Estimated by a model fitted to DFT

* h-BN, Be occupying one B site and a single Li interstitial side by side: surrogate HSE06 binding energy, neutral complex from neutral partners 6.03 eV
* monoclinic HfO2, Be_Hf substitution paired with a vacant O site: surrogate HSE06 (remark: shallow levels aren't counted) position of the +2/0 level above the VBM 1.09 eV
* anatase TiO2, extra Ti atom between lattice sites and Li at an interstitial site side by side: surrogate HSE06 charge-neutral pair binding energy -0.09 eV
* beta-Ga2O3 (C2/m), S_O substitutional defect immediately neighbouring the Mo-on-Ga substitution: ML-predicted HSE06 binding energy (attraction positive) for Mo_Ga(+2) + S_O(0) → Mo_Ga–S_O(+2) -0.12 eV
* SiC (P63mc), As interstitial carrying total charge 0, 4H: ML-predicted HSE06 energy barrier for diffusion (excluding formation) 1.72 eV
* α-GaN, C_N-F_N complex: surrogate HSE06 (remark: shallow levels aren't counted) thermodynamic +1/-1 level above the valence band 3.03 eV
* zinc-blende ZnS, W on interstitial sites with charge +1: ML-r2SCAN activation energy for migration 1.08 eV
* monoclinic ZrO2, one La atom in place of a host Zr atom directly beside Mn at a site normally held by Zr: ML-predicted HSE06 (remark: shallow levels aren't counted) (+3/+2) level measured from the valence band maximum 0.07 eV
* silicon, interstitial Co beside a Pd atom occupying a Si site: ML-estimated HSE06 binding energy with pair and constituents neutral 1.2 eV
* α-quartz SiO2, one Ag atom in place of a host Si atom as a nearest neighbour of S on the O sublattice: ML-HSE06 binding energy of the pair in charge state +1 5.34 eV
* zinc-blende BAs, copper on the boron site next to a Sb_B substitution: estimated HSE06 binding energy for Cu_B(-2) + Sb_B(+1) → Cu_B–Sb_B(-1) 0.88 eV
* hcp Co, vacancy-mediated vanadium diffusion on the cobalt sublattice: estimated DFT (r2SCAN) migration barrier 0.8 eV
* wurtzite AlN, Zn replacing an Al atom next to a Fe_i interstitial: surrogate HSE06 binding energy of the complex formed via Zn_Al(-1) + Fe_i(+1) → Zn_Al–Fe_i(0) 0.94 eV
* wurtzite ZnO, single Zn vacancy adjacent to a single F interstitial: estimated HSE06 binding energy for v_Zn(+1) + F_i(0) → v_Zn–F_i(+1) 2.07 eV
* C (Fd-3m), K_i interstitial beside a P atom occupying a C site: ML-predicted HSE06 (remark: shallow levels aren't counted) transition level below conduction band (+1/0) 1 eV
* crystalline InGaZnO4, with Ga and Zn ordered in rows, vacant In site paired with a Co_i interstitial: estimated HSE06 binding energy for all-neutral constituents 6.56 eV
* bixbyite In2O3 (Ia-3), Zn at a site normally held by In and Mn occupying one In site side by side: ML-HSE06 fixed-charge binding energy for Mn_In(+1) + Zn_In(+1) → Mn_In–Zn_In(+2) 0.4 eV
* A-La2O3, nearest-neighbor pair of Y in place of one La atom and C replacing an O atom: ML-HSE06 (remark: shallow levels aren't counted) position of the +2/0 level above the VBM 3.08 eV
* α-Al2O3 (R-3c), Ca on Al's site next to Zn on Al's site: ML-estimated HSE06 (remark: shallow levels aren't counted) transition level above valence band (+2/+1) 0.27 eV
* zinc-blende ZnSe (F-43m), Cl occupying one Se site immediately neighbouring Sb at a site normally held by Zn: surrogate HSE06 binding energy for all-neutral constituents 1.37 eV
* zinc-blende GaAs (F-43m), Lu replacing a Ga atom paired with a vacant Ga site: ML-predicted HSE06 (remark: shallow levels aren't counted) depth of the 0/-1 level below the CBM 1.12 eV
* cubic InP (F-43m), Ge on In's site next to P on In's site: ML-predicted HSE06 complex binding energy, Ge_In(+1) + P_In(+2) → Ge_In–P_In(+3) -0.54 eV
* rhombohedral LaAlO3, first-neighbour pair formed by a single Na atom replacing Al and an interstitial Li atom: surrogate HSE06 binding energy of the complex formed via Na_Al(+1) + Li_i(+1) → Na_Al–Li_i(+2) 0.26 eV
* MgO (Fm-3m), Ti occupying one Mg site in the first coordination shell of O at an interstitial site: estimated HSE06 association energy for Ti_Mg(0) + O_i(-2) → Ti_Mg–O_i(-2) 0.64 eV
* tetragonal SrTiO3, Be on the Ti sublattice adjacent to the Nb_Sr substitutional defect: ML-predicted HSE06 defect-pair binding energy for Be_Ti(0) + Nb_Sr(+3) → Be_Ti–Nb_Sr(+3) 0.36 eV